{"compound": "glassy Mg-Si-Y-O (cation ratio Mg:Si:Y = 54:43:3)", "method": "ML-r2SCAN", "remark": "a learned potential made the glass", "formation energy [eV/atom]": -2.96}